Values estimated by a neural network for known or invented materials (not first-principles results):

## glassy Si23.9Al15.3O41.4N19.5
ML-r2SCAN+rVV10 results
remark: a learned potential made the glass
energy of formation ΔEf: -2.36 eV atom⁻¹

## GaAs0.625Sb0.375/InP on GaSb(001)
ML-HSE06 with spin–orbit coupling results
remark: this method failed a lab check
ΔEv (GaAs0.625Sb0.375 relative to InP): 0.69 eV

## amorphous Si0.6Al0.4O0.72N0.72 on GaAs
ML-r2SCAN with hybrid band edges results
remark: a learned potential made the glass; this method failed a lab check
ΔEc (Si0.6Al0.4O0.72N0.72 relative to GaAs): 2.58 eV

## FeGe5Li3Ni4Ta3Ti2 (space group Imm2, No. 44)
ML-r2SCAN+rVV10 results
predicted band gap Eg: 0.87 eV

## Ag4O4Si (space group P42/n, No. 86), hydrogen interstitial (H_i)
ML-r2SCAN with HSE06 band edges results
remark: further charges may be stable
(0/-) acceptor level above the valence band: 1.80 eV

## Cu7Ir7Np2 (space group Fm-3m, No. 225)
ML-DFT (PBEsol) results
modulus of rigidity (G): 81 GPa

## FSY(111) (space group P2/m, No. 10)
ML-DFT (r2SCAN) results
E_surf: 0.62 J/m²

## BSc3Te4 (space group R3, No. 146)
ML-DFT (r2SCAN) results
bulk resistivity at room temperature: 89 μΩ-cm

## PtCu (space group P4/mmm), (111) surface
ML-DFT (r2SCAN) results
WF: 5.21 eV

## Sc2Si3B3Mo (space group P6/mmm), (11-21) surface
ML-DFT (r2SCAN) results
E_surf: 1.66 J/m²

## Ce2H30Sr5Th3 (space group P-6m2, No. 187)
ML-DFT (r2SCAN) results
formation energy from the elements: -0.59 eV atom⁻¹

## Cs7K (space group Fm-3m, No. 225)
ML-DFT (r2SCAN) results
predicted band gap Eg: 0.00 eV

## Cd2MgSe4Zn (space group I-4, No. 82), lithium at the cadmium position (LiCd)
ML-r2SCAN+rVV10 with HSE06 band edges results
remark: further charges may be stable
(0/-) acceptor level above the valence band: 0.33 eV

## Rb4H4PtC6N14 (space group Imma, No. 74)
ML-DFT (r2SCAN) results
remark: without LO-TO splitting
highest phonon wavenumber at q = 0 (without LO–TO splitting): 3238 cm^-1

## amorphous Al2O3–crystalline Hf3SiC4 interface
ML-DFT (r2SCAN) results
remark: a learned potential made the glass; this method failed a lab check
effective work function (EWF): 4.37 eV

## AgCs2S4V (space group Fddd, No. 70)
ML-r2SCAN and r2SCAN+rVV10 results
low-frequency dielectric constant: 6.7

## crystalline IrCu on amorphous ZrO2
ML-DFT (r2SCAN) results
remark: a learned potential made the glass
unrelaxed Wad: 1.40 J/m²

## GeO6SrTe (space group P312, No. 149), lead at the germanium position (PbGe), under the most favorable growth conditions for the defect
ML-r2SCAN with HSE06 band edges results
remark: further charges may be stable
ΔHf (EF = E_VBM + Eg/2): 1.27 eV

## CsF(110) on a LaCuO3(01-12) substrate
ML-r2SCAN+rVV10 results
remark: this method failed a lab check
work of separation per unit area: 0.92 J/m²

## C2Ta3 (space group P4/nmm, No. 129)
ML-DFT (PBEsol) results
formation energy from the elements: -0.64 eV atom⁻¹

## Be6PPd8Si (space group P21/c, No. 14), neutral vacancy on the beryllium sublattice (VBe), under beryllium-rich conditions
ML-DFT (r2SCAN) results
energy of formation: 0.51 eV

## amorphous Al86B11Ca3 oxide
ML-r2SCAN+rVV10 results
remark: a learned potential made the glass
energy of formation ΔEf: -3.15 eV atom⁻¹

## 2L-YCI
ML-r2SCAN+rVV10 results
remark: this method failed a lab check
separation energy per unit area: 0.238 J/m²

## stack with a mixed oxide of titanium (75%) and tellurium (25%) between amorphous SiO2 and amorphous HfO2
ML-DFT (r2SCAN) results
remark: a learned potential made the glass; this method failed a lab check; the HfO2 is largely crystalline
gate threshold voltage shift: -0.370 V

## film of Pt(111) on Sb2Te2Se(0001)
ML-r2SCAN+rVV10 with HSE06 band edges results
remark: this method failed a lab check
barrier height ΦBn: -0.06 eV

## amorphous Zr53Co24B23
ML-DFT (r2SCAN) results
remark: a learned potential made the glass
mass per unit volume: 6.79 g/cc

## InMg2Pa(20-1) (space group Pm, No. 6)
ML-DFT (r2SCAN) results
WF: 3.69 eV

## Zr6Si2O15 (space group Cm), Zr and Si on each other's sites, charge: 0
ML-DFT (r2SCAN) results
swap energy ΔE_swap for two nearby atoms: 2.09 eV

## Ag3Pd4 (space group Immm, No. 71), neutral vacancy on the palladium sublattice (VPd), under palladium-rich conditions
ML-DFT (r2SCAN) results
energy of formation: 0.89 eV

## glassy Si21.7Ti6.9La4.8Sr1O65.5
an ML model of a learned potential results
density (d): 3.14 g/cc

## CsF6OW (space group Cm, No. 8)
ML-DFT (r2SCAN) results
ε∞ (r2SCAN): 2.22

## Sr2ScAl4BrO9 (space group R3m)
ML-DFT (r2SCAN) results
remark: without LO-TO splitting
highest phonon wavenumber at q = 0 (without LO–TO splitting): 925 cm^-1